Output of a DFT surrogate for known or invented materials (not first-principles results):

Task: estimate the ML-DFT (r2SCAN) result for Ta₀.₀₃Si₀.₈₇P₀.₁ glass (remark: a learned potential made the glass; the modulus is about 15% above a fully relaxed glass's).
Answer: elastic modulus 98 GPa